# Output of a DFT surrogate for possibly hypothetical materials

When Vac_{Bi} in BaBi6O4(PO4)4 (P-1, No. 2) (growth conditions most conducive to defect formation) is calculated with ML-r2SCAN with HSE06 band edges (remark: further charges may be stable), the formation energy with the Fermi level at midgap is 1.13 eV.